At the ML-HSE06 level, YCuTeS (P3m1) shows an estimated fundamental gap including spin–orbit effects of 1.37 eV.

At the ML-r2SCAN level, Ca2Rh3SeGe4 (P-4m2) shows a luminous transmittance of a 10 nm thick film of 38.0 %.

At the ML-r2SCAN level, SrHf4N5 (I4/m) shows a reflectivity for light of wavelength 650 nm of 77.7 %.

At the ML-r2SCAN+rVV10 level, Pt4CuSe3 (P63/mmc) shows a N(E_F) of 0.452 per eV per atom.

At the ML-r2SCAN level, Y5BiP4 (R-3m) shows a spectral width of the hyperbolic regime of 0.167 eV.

At the ML-r2SCAN+rVV10 level, NaGaP2S6 (Fdd2) shows a mass density of 2.50 g cm⁻³.

According to ML-r2SCAN, Ba2SrWO6 (Fm-3m) has a spin-orbit-corrected cohesive energy E_coh of 6.03 eV per atom.

At the ML-r2SCAN level, Ru2PtAl (I-4m2) shows a magnetic energy difference ΔE = E_other − E_FM (lowest-energy other order) of 2 meV per magnetic atom.

According to ML-r2SCAN+SOC, LaBi2ScO6 (R3) has a SOC-induced valence-band spin splitting of 19.22 meV.

According to ML-r2SCAN, Ti2Mn5Cr3Ge10 (I4mm) has a magnetization of 0.004 T.

According to ML-r2SCAN, TiB2 (I41/amd) has an absorption cross section per unit volume of a small sphere in water from 400 to 700 nm of 14.3 μm²/μm³.

At the ML-r2SCAN+U and HSE06 level, K2NbO(P2O7) (P4bm) shows a largest shear piezoelectric strain coefficient of 11.2 pC/N.

At the ML-r2SCAN+rVV10 level, Rb4MgCr3Cl12 (Im-3) shows a Young's modulus E of 38.2 GPa.

According to ML-r2SCAN, Ca2RhAl (P4/mmm) has a position of the reflectivity dip of 467 nm.

At the ML-r2SCAN+U+rVV10 level, LiKMnCl6 (P312) shows a m*_h,∥c of 9.3 mₑ.

At the ML-r2SCAN+SOC level, As2OCl8 (P2/c) shows an α (VB spin splitting) of 0.0000 eV Å.